Machine-learning estimates, not calculations

NbIr3(100) (Pm-3m) grown on V3Sb(100) (Pm-3n) was studied in ML-predicted r²SCAN+rVV10, where its interface separation energy equals 5 J/m².
Within ML-predicted r²SCAN+rVV10, Ce(111)/Ti2N(101) (remark: this method has passed no lab check, and failed one on pairs that react) is found to have a work of interfacial separation per unit area of 2.9 J/m².
Within ML-predicted r²SCAN+rVV10, NbAs(101) (I41md) grown on PtCoO2(01-12) (R-3m) is found to have an interface separation energy of 2.7 J/m².
PtSe2(0001) (P-3m1) grown on TaO2(110) (P42/mnm) was studied in ML-predicted r²SCAN+rVV10, where its interface separation energy equals 0.4 J/m².
Within ML-predicted r²SCAN+rVV10, P63mc InN(10-10) on P-4m2 AlInAs2(001) [zincblende (100)] is found to have an interface separation energy of 1.4 J/m².
Within ML-predicted r²SCAN+rVV10, Bi2In4S9(001) (P21/m) grown on Cu2S(100) (P43212) is found to have an interface separation energy of 0.7 J/m².
Pb(111)/Li-terminated LiAlO2(101) was studied in ML-predicted r²SCAN+rVV10 (remark: this method failed a lab check: a work of adhesion's change between two substrates), where its work of interfacial separation per unit area equals 0.4 J/m².
AgScO2(01-12) (R-3m) grown on ZnSnSb2(100) (I-42d) was studied in ML-predicted r²SCAN+rVV10, where its interface separation energy equals 0.4 J/m².
Within ML-predicted r²SCAN+rVV10, Ag(110) (Fm-3m) grown on ThTe(110) (Pm-3m) is found to have an interface separation energy of 1.6 J/m².
Au(100) (Fm-3m) grown on Pd3S(001) (Cmcm) was studied in ML-predicted r²SCAN+rVV10, where its interface separation energy equals 2.3 J/m².
NdPt2(110) (Fd-3m) grown on CaNb2O6(010) (Pbcn) was studied in ML-predicted r²SCAN+rVV10 (remark: this method failed a lab check: work of separation), where its interface separation energy equals 1.6 J/m².
W(110) (Im-3m) grown on TiB2(0001) (P6/mmm) was studied in ML-predicted r²SCAN+rVV10, where its interface separation energy equals 6.5 J/m².
Ti(10-11) (P63/mmc) grown on IrF3(01-12) (R-3c) was studied in ML-predicted r²SCAN+rVV10 (remark: this method failed a lab check: work of separation), where its interface separation energy equals 4.4 J/m².
Within ML-predicted r²SCAN+rVV10, LaNi2(110) (Fd-3m) grown on HoTl(100) (Pm-3m) is found to have an interface separation energy of 2.9 J/m².
Os(0001) on YAlO3(001) (orthorhombic perovskite structure) was studied in ML-predicted r²SCAN+rVV10 (remark: this method failed a lab check: a work of adhesion's change between two substrates), where its work of interfacial separation per unit area equals 1.7 J/m².
Within ML-predicted r²SCAN+rVV10, TaO2(101) (P42/mnm) grown on MoSe2(0001) (P63/mmc) (remark: this method failed a lab check: work of separation) is found to have an interface separation energy of 0.6 J/m².
Within ML-predicted r²SCAN+rVV10, LaAsTe(001) (Pnma) grown on ZnSe(110) (F-43m) is found to have an interface separation energy of 0.5 J/m².
Within ML-predicted r²SCAN+rVV10, P63/mmc Ti(10-10) on Pbcn Mo2C(010) is found to have an interface separation energy of 5.4 J/m².
Within ML-predicted r²SCAN+rVV10, KMgH3(110) (Pm-3m) grown on Mg2Sn(110) (Fm-3m) is found to have an interface separation energy of 1.1 J/m².
Within ML-predicted r²SCAN+rVV10, FeAl3Si2(001) (Pbcn) grown on BaNbO3(100) (Pm-3m) is found to have an interface separation energy of 2.5 J/m².
FePt(001) (P4/mmm) grown on InPO4(010) (Cmcm) was studied in ML-predicted r²SCAN+rVV10 (remark: this method failed a lab check: work of separation), where its interface separation energy equals 1.6 J/m².
Within ML-predicted r²SCAN+rVV10, TiSi(210) (Pnma) grown on CuAl2(101) (I4/mcm) is found to have an interface separation energy of 2.5 J/m².
V3B2(201) (P4/mbm) grown on LaGa2(10-11) (P6/mmm) was studied in ML-predicted r²SCAN+rVV10, where its interface separation energy equals 2.8 J/m².
Within ML-predicted r²SCAN+rVV10, P3121 B2O3(01-11) on P-3m1 BaMg2As2(10-11) is found to have an interface separation energy of 0.7 J/m².
Im-3m Li(110) on Fm-3m Ir(111) was studied in ML-predicted r²SCAN+rVV10, where its interface separation energy equals 3.3 J/m².
Ti6Ge5(010) (Ibam) grown on ZrSi(010) (Cmcm) was studied in ML-predicted r²SCAN+rVV10, where its interface separation energy equals 2.6 J/m².
Within ML-predicted r²SCAN+rVV10, V2AlC(0001) (P63/mmc) grown on KErTe2(0001) (R-3m) (remark: this method failed a lab check: work of separation) is found to have an interface separation energy of 0.4 J/m².
Co2MnSi(110) (Fm-3m) grown on HfGe2(010) (Cmcm) was studied in ML-predicted r²SCAN+rVV10, where its interface separation energy equals 3.3 J/m².
Within ML-predicted r²SCAN+rVV10, NdPt2(111) (Fd-3m) grown on BaPd(010) (Cmcm) is found to have an interface separation energy of 1.8 J/m².
Within ML-predicted r²SCAN+rVV10, Cu3Sn(001) (Pmmn) grown on Nb5Se4(110) (I4/m) is found to have an interface separation energy of 1.2 J/m².
Pnma PtSi(100) on P42/mmc PtS(100) was studied in ML-predicted r²SCAN+rVV10 (remark: this method failed a lab check: work of separation), where its interface separation energy equals 2.4 J/m².
Within ML-predicted r²SCAN+rVV10, Fm-3m SnTe(110) on F-43m ScPtSb(110) is found to have an interface separation energy of 1.5 J/m².